Surrogate-model predictions (not simulated directly):

With ML-r2SCAN+rVV10, we obtain for Mo2N (101)/WS2 (0001) (remark: this method failed a lab check) an interfacial work of separation of 1.76 J/m².
Calculations on P-3m1 PtSe2(0001) on C2/m HgV2O6(001) with ML-r2SCAN+rVV10 (remark: this method failed a lab check) yield an interfacial work of separation of 0.39 J/m².
Calculations on LaOBr (001)/AgAlTe2 (110) with ML-r2SCAN+rVV10 (remark: this method failed a lab check) yield an interfacial work of separation of 0.15 J/m².
Calculations on Co2Al9 (101)/BaAgSb (10-12) with ML-r2SCAN+rVV10 (remark: this method failed a lab check) yield an interfacial work of separation of 1.55 J/m².
With ML-r2SCAN+rVV10, we obtain for Fm-3m Au(111) on Fm-3m TiN(100) (remark: this method failed a lab check) an interfacial work of separation of 1.58 J/m².
Calculations on Pt3Ge (101)/SnSe2 (0001) with ML-r2SCAN+rVV10 (remark: this method failed a lab check) yield an interfacial work of separation of 1.05 J/m².
Calculations on TiO2 (101) [I41/amd]/Cr2AlC (0001) with ML-r2SCAN+rVV10 (remark: this method failed a lab check) yield an interfacial work of separation of 2.53 J/m².
With ML-r2SCAN+rVV10, we obtain for Pnma ThS2(001) on Pm-3m NbRh3(110) (remark: this method failed a lab check) an interfacial work of separation of 2.88 J/m².
With ML-r2SCAN+rVV10, we obtain for La2TiO5 (100)/WS2 (0001) (remark: this method failed a lab check) an interfacial work of separation of 0.42 J/m².
With ML-r2SCAN+rVV10, we obtain for SnO2 (100)/Bi2O2Te (103) (remark: this method failed a lab check) an interfacial work of separation of 0.94 J/m².
With ML-r2SCAN+rVV10, we obtain for K2Se3 (010)/InNbO4 (010) (remark: this method failed a lab check) an interfacial work of separation of 0.69 J/m².
With ML-r2SCAN+rVV10, we obtain for Fd-3m La2Zr2O7(110) on Cc Cu2SiSe3(010) (remark: this method failed a lab check) an interfacial work of separation of 0.91 J/m².
Calculations on Au (111)/hexagonal CdSe (10-10) with ML-r2SCAN+rVV10 (remark: this method failed a lab check) yield an interfacial work of separation of 0.91 J/m².
With ML-r2SCAN+rVV10, we obtain for HoHg (100)/Sr4As2O (001) (remark: this method failed a lab check) an interfacial work of separation of 1.13 J/m².
Calculations on P-3m1 HfS2(0001) on Pnma LaBO3(101) with ML-r2SCAN+rVV10 (remark: this method failed a lab check) yield an interfacial work of separation of 0.35 J/m².
With ML-r2SCAN+rVV10, we obtain for HfS2 (0001)/Zn2SnO4 (001) [spinel (100)] (remark: this method failed a lab check) an interfacial work of separation of 0.51 J/m².
Calculations on Nb3Se4 (10-10)/YPd3 (110) with ML-r2SCAN+rVV10 (remark: this method failed a lab check) yield an interfacial work of separation of 2.05 J/m².
With ML-r2SCAN+rVV10, we obtain for Sb2Se3 (100)/MgZrN2 (110) [I-42d] (remark: this method failed a lab check) an interfacial work of separation of 0.86 J/m².
With ML-r2SCAN+rVV10, we obtain for hexagonal CdSe (10-10)/Cu3TaSe4 (110), coincidence cell 2 (remark: this method failed a lab check) an interfacial work of separation of 0.59 J/m².
Calculations on F-43m ZnSe(110) on I-42d AgInS2(101) with ML-r2SCAN+rVV10 (remark: this method failed a lab check) yield an interfacial work of separation of 0.52 J/m².
With ML-r2SCAN+rVV10, we obtain for V (100)/BaZrN2 (001) (remark: this method failed a lab check) an interfacial work of separation of 1.70 J/m².
Calculations on Fdd2 Y3Ge5(011) on I-42d MgGeAs2(110), fit 2 with ML-r2SCAN+rVV10 (remark: this method failed a lab check) yield an interfacial work of separation of 1.23 J/m².
Calculations on Nb3S4 (11-20)/4H SiC (10-10) with ML-r2SCAN+rVV10 (remark: this method failed a lab check) yield an interfacial work of separation of 1.68 J/m².
With ML-r2SCAN+rVV10, we obtain for R-3m Ti5Al2C3(0001) on Fm-3m HgF2(110) (remark: this method failed a lab check) an interfacial work of separation of 5.80 J/m².